Surrogate-model predictions

| formula | method | remark | work of separation [J/m²] |
|---|---|---|---|
| orthorhombic ZrSi(010)/cubic CoGa(110) | estimated r²SCAN+rVV10 | - | 2.88 |
| P-4m2 Ga2AsP(100) [zincblende (110)] on Pm-3m KMgH3(100) | estimated r²SCAN+rVV10 | - | 0.74 |
| NbO(110)–RuAl(110) interface | estimated r²SCAN+rVV10 | this method has passed no lab check, and failed one on pairs that react | 3.44 |
| TaC(001)–K(110) interface | estimated r²SCAN+rVV10 | this method has passed no lab check, and failed one on pairs that react | 0.78 |
| La(001) on ZnTiO3(0001) (ilmenite structure) | estimated r²SCAN+rVV10 | this method failed a lab check: a work of adhesion's change between two substrates | 2.24 |
| hexagonal PtSn(10-10)/trigonal HfTe2(0001) | estimated r²SCAN+rVV10 | - | 0.49 |
| tetragonal CrO2(110)/delafossite CuCrO2(01-12) | estimated r²SCAN+rVV10 | this method failed a lab check: work of separation | 1.31 |
| orthorhombic Zr3AlN(010)/B2 TbMg(110) | estimated r²SCAN+rVV10 | - | 2.53 |
| hexagonal PbI2(0001) [4H polytype]/orthorhombic Sb2Se3(100) | estimated r²SCAN+rVV10 | - | 0.17 |
| KCl(110)–Be(0001) interface | estimated r²SCAN+rVV10 | this method failed a lab check: a work of adhesion's change between two substrates | 0.37 |
| TaN(10-10) [P-6m2]/tetragonal ZnGa2Te4(100) | estimated r²SCAN+rVV10 | this method failed a lab check: work of separation | 0.35 |
| orthorhombic Nb2C(201)/cubic YSb(100) | estimated r²SCAN+rVV10 | - | 2.37 |
| R-3m Ti5Al2C3(0001) on P63/mmc Tc(10-10) | estimated r²SCAN+rVV10 | - | 5.18 |
| Pm-3m TiRe(110) on P21/c LaTaO4(100) | estimated r²SCAN+rVV10 | this method failed a lab check: work of separation | 1.67 |
| rhombohedral ZrCl2(0001)/monoclinic ZnSiO3(010) | estimated r²SCAN+rVV10 | - | 0.26 |
| cubic CoSi(100)/rock-salt LiI(110) | estimated r²SCAN+rVV10 | this method failed a lab check: work of separation | 0.5 |
| Fd-3m Ge(111) on Cmcm AgCuS(100) | estimated r²SCAN+rVV10 | - | 1.25 |
| NbB(111)–Ce(111) interface | estimated r²SCAN+rVV10 | this method has passed no lab check, and failed one on pairs that react | 3.44 |
| hexagonal InGaO3(0001)/rhombohedral TlErS2(0001) | estimated r²SCAN+rVV10 | - | 0.26 |
| Pca21 ZrO2(110) on Ia-3 Dy2O3(110) | estimated r²SCAN+rVV10 | - | 3.16 |
| cubic ScPt(110)/orthorhombic HfGeTe4(010) | estimated r²SCAN+rVV10 | this method failed a lab check: work of separation | 0.98 |
| P-43m Cu3NbSe4(100) on Cmc21 Ca3Ti2O7(100) | estimated r²SCAN+rVV10 | - | 0.99 |
| tetragonal CuAl2(211)/bcc Cs(100) | estimated r²SCAN+rVV10 | - | 0.93 |
| P42/mnm V8N(100) on Fm-3m TiC(100) | estimated r²SCAN+rVV10 | - | 4.48 |
| 413 MAX phase AlTi4N3(0001)/cubic LaZn(111) | estimated r²SCAN+rVV10 | - | 2.98 |
| fcc Cu(111)/paraelectric BaAl2O4(0001) | estimated r²SCAN+rVV10 | this method failed a lab check: work of separation | 1.21 |
| hexagonal WC(10-10)/cubic ZrRu(110) | estimated r²SCAN+rVV10 | - | 4.91 |
| hexagonal Ru2B3(10-11)/tetragonal SnO2(100) | estimated r²SCAN+rVV10 | this method failed a lab check: work of separation | 2.7 |
| R-3c InBO3(10-14) on P63mc CdSe(11-20) | estimated r²SCAN+rVV10 | - | 0.38 |
| Pm-3m NbIr3(100) on Pm-3m NbO(100) | estimated r²SCAN+rVV10 | - | 5.42 |
| CsCl-type LiTl(100)/trigonal TiS2(0001) | estimated r²SCAN+rVV10 | this method failed a lab check: work of separation | 1.78 |
| fcc Cu(111)/cubic TmAu(111) | estimated r²SCAN+rVV10 | - | 2.68 |